Properties predicted by machine learning for known or invented materials.

Calculations on Ca2Pb4O3F9 [Immm] with ML-DD-RSH-CAM with spin-orbit coupling yield an estimated bandgap of 2.7 eV.
Calculations on Fe2PaO4 [C2/m] with ML-HSE06 yield an estimated bandgap of 0.2 eV.